Estimates for ideal, clean interfaces

With surrogate r2SCAN+rVV10, we obtain for a ScPt₃(111)/MoSi₂(101) stack a work per unit area to separate the interface into two free surfaces of 3.89 J/m2. With surrogate r2SCAN+rVV10, we obtain for a Nb₅Ge₃(110)/Li(111) stack a work per unit area to separate the interface into two free surfaces of 2.27 J/m2. With surrogate r2SCAN+rVV10, we obtain for a CdTe(110)/CsICl₂(101̄1) stack a work per unit area to separate the interface into two free surfaces of 0.45 J/m2. With surrogate r2SCAN+rVV10, we obtain for Fm-3m Au(111) on P6/mmm YSi2(10-11) a work per unit area to separate the interface into two free surfaces of 2.08 J/m2. With surrogate r2SCAN+rVV10, we obtain for Pm-3m BaMoO3(100) on Fm-3m HfN(100) a work per unit area to separate the interface into two free surfaces of 2.42 J/m2. Calculations on a Be(101̄1)/LaH₂(111) stack with surrogate r2SCAN+rVV10 yield a work per unit area to separate the interface into two free surfaces of 1.87 J/m2. With surrogate r2SCAN+rVV10, we obtain for P63/mcm Nb5N6(10-10) on Pm-3m YAg(110) a work per unit area to separate the interface into two free surfaces of 3.23 J/m2. Calculations on a ScAl₃(111)/DyCl₃(021) stack with surrogate r2SCAN+rVV10 (remark: this method failed a lab check: work of separation) yield a work per unit area to separate the interface into two free surfaces of 0.58 J/m2.